Estimates, from a fitted model

Columns: ML-estimated bandgap [eV]; ML-estimated room-temperature thermal conductivity [W/(m K)]; ML-estimated compression modulus [GPa]; ML-estimated volume per atom [Å³]; ML-estimated modulus of elasticity [GPa]
Ge0.9Sn0.1Te 0.62 1.24 35.3 28 49.3
Ge0.8Sn0.2S 1.45 0.96 36.1 22 47.1
CdGa1.9Al0.1Se4 (#82) 2.48 1.76 43.0 25 56
Ca0.97Cd0.03Te 3.72 3.76 41.2 32 61
Mo0.9W0.1S0.28Se1.72 1.63 18.9 49.4 19.8 85
SbI5 (C2/m) 1.54 0.493 9.2 44 13.5
BaAlRhS4 1.90 1.50 44.3 23 58
Cu1.92O0.855S0.045N0.18 2.19 1.91 100 13.0 51
FeSe0.95S0.05 0.81 3.82 33.5 19.1 51
AlAg5O4 1.80 1.76 89 14.6 52
PrGdS3 2.12 1.34 79 23 90
Nd0.04Sm0.96InO3 4.19 3.61 167 13.6 172
Fe8RhS8 0.38 2.61 86 15.5 111
Li3P0.7V0.3S4 2.39 1.75 31.9 19.3 34.7
SiO1.84Se0.16 6.19 4.42 44.4 15.0 78
Ce0.96La0.04O1.915 3.25 9.8 200 13.4 215
K5AlS4 3.37 1.17 23.6 28 24.4
K2Mo2S2O11 3.44 1.85 25.9 15.2 36.7
Hf0.9Zr0.1O2 5.53 4.99 193 11.4 264
NaTe3Sb3Se2 0.63 0.59 33.2 30 39.7
K0.7Tl0.3CrS2 1.30 1.61 57 21 80
Sn2SbSe2Cl1.26I1.74 1.61 0.52 21.8 32 25.3
As0.04P0.96 0.51 11.6 24.1 20 47.8
Na6AgEu3BiSe8 1.54 0.76 33.1 26 45.7
Ba2YIn0.97Ce0.03Te5 1.35 0.65 32.0 36 43.0
In2AsO6 3.51 10.3 140 12.3 151
CdS0.97Te0.03 2.33 7.4 60 25 47.7
GaSb0.13N0.87 1.64 18.9 159 13.2 212
CaCoAs2O7 3.31 2.62 78 12.5 99
NdCl2.85I0.15O12 6.38 1.58 33.1 14.0 36.4
Li0.37Na0.63AsSe2 1.66 0.86 22.7 24 30.4
EuO0.7H0.48F1.12 (#225) 2.21 2.26 67 14.7 82